amorphous Ge45Te29Se26 (at.%)
functional: ML-r2SCAN meta-GGA
remark: a learned potential made the glass
static dielectric constant: 24.3

Al3HfC3 (space group P63/mmc)
functional: ML-r2SCAN meta-GGA
resistivity at 300 K: 23.1 μΩ cm

orthorhombic V2MoO8(010)/rock-salt NdS(100) junction
functional: ML-r²SCAN+rVV10
remark: this method failed a lab check
work of separation: 2.89 J/m²

P4/mcc TaTe4(100) on I41/amd Mg2NF(001)
functional: ML-r²SCAN+rVV10 with HSE06 band edges
remark: this method failed a lab check
electron barrier: 2.87 eV

ZnCr2ZrSe6 (space group Imma)
functional: ML-r²SCAN+rVV10
mean electron effective mass: 0.44 electron masses

Ni4YB (space group P6/mmm)
functional: ML-r2SCAN meta-GGA
remark: without LO-TO splitting
highest zone-center phonon frequency: 605 cm⁻¹

Pb2Sr3O7 (space group I4/mmm), nitrogen substituting for oxygen
functional: ML-HSE06 hybrid DFT
remark: further charges may be stable
transition level above valence band (+1/0): 1.37 eV

Al0.5In0.5P–Al0.375In0.625As heterointerface, pseudomorphic on GaAs(001)
functional: ML-HSE06+SOC
remark: this method failed a lab check
hole barrier from the first layer into the second: -0.78 eV

MgNbZn4 (space group Pmmm), (021) surface
functional: ML-r2SCAN meta-GGA
surface energy: 1.55 J/m²

Zr2Nb (space group I4/mmm), (107) surface
functional: ML-r2SCAN meta-GGA
work function: 3.73 eV

Sn gate on a-ZrO2, with 4.5 O/nm² at the interface
functional: ML-r2SCAN meta-GGA
remark: a learned potential made the glass; this method failed a lab check
effective work function: 4.54 eV

InAs–In0.4375Al0.3125Ga0.25As0.25P0.75 heterointerface, pseudomorphic on AlSb(001)
functional: ML-HSE06+SOC
remark: this method failed a lab check
hole barrier from the first layer into the second: 0.08 eV

Ge–Ga0.0625Al0.9375As heterointerface, pseudomorphic on InP(001)
functional: ML-HSE06+SOC
remark: this method failed a lab check
electron barrier from the first layer into the second: 0.36 eV

CrP2/Si(110) interface
functional: ML-r²SCAN with HSE06 band edges
remark: this method failed a lab check
electron barrier: 0.43 eV

TaBi2YBa4O12 (space group R3)
functional: ML-r2SCAN meta-GGA
mean electron effective mass: 0.87 electron masses

amorphous Si78N15C7 (mass density 2.292 g cm⁻³)
functional: ML-r²SCAN+rVV10
remark: a learned potential made the glass
Young's modulus: 127 GPa

amorphous Ge11Te44S45
functional: ML-r²SCAN with HSE06's shift
remark: a learned potential made the glass; this method failed a lab check
estimated Tauc gap: 0.86 eV

amorphous Si33H30N27O10 at 2.617 g/cm³
functional: ML-r²SCAN+rVV10
remark: a learned potential made the glass
formation energy: -0.90 eV/atom

SrBi2CuO5 (space group I222), (001) surface
functional: ML-r2SCAN meta-GGA
surface energy: 0.57 J/m²

HfY2CaSe6 (space group C2/c), (110) surface
functional: ML-r²SCAN+rVV10
surface energy: 0.60 J/m²

Si0.375Ge0.625/Si0.28125Ge0.71875 on GaAs(110)
functional: ML-HSE06+SOC
remark: this method failed a lab check
hole barrier from the first layer into the second: -0.06 eV

Rb2Cr3O(PO4)(P2O7)2 (space group P32)
functional: ML-r²SCAN+U
hole mass: 11.7 m_e

GaIrNiNb (space group P63/mmc)
functional: ML-r2SCAN meta-GGA
plasma frequency: 3.50 eV

RbSm(SeO3)2 (space group C2/c)
functional: ML-r2SCAN meta-GGA
electronic permittivity by r2SCAN: 3.09

In7Ge3 (space group C2/m)
functional: ML-r2SCAN meta-GGA
estimated band gap: 0.00 eV

Mo-doped Co at 650 K
functional: ML-r2SCAN meta-GGA
free energy of segregation to grain boundaries: -0.28 eV

V3Nb2N3 (space group I4cm), (102) surface
functional: ML-r2SCAN meta-GGA
surface energy: 2.43 J/m²

amorphous Si0.97Sr0.03O1.09N0.59
functional: an ML model of a learned potential
density: 2.64 g/cm³

Al3MoTi6 (space group P21/m), (10-1) surface
functional: ML-r2SCAN meta-GGA
work function: 3.96 eV

SnSe monolayer on a Co(10-10) electrode
functional: ML-r²SCAN+rVV10
unrelaxed work of separation: 2.59 J/m²

amorphous Si53Al44Ti3 oxide
functional: ML-r2SCAN meta-GGA
remark: a learned potential made the glass
formation energy: -2.99 eV/atom

Bi3SiS6 (space group P-1), (001) surface, from the bulk band edges
functional: ML-r²SCAN+rVV10
ionization potential: 5.36 eV